Machine-learning estimates, not calculations

estimated r2SCAN meta-GGA run on Al2O3 (space group R-3c), C migration by the interstitial mechanism, corundum, charge +2 finished: migration barrier = 2.9 eV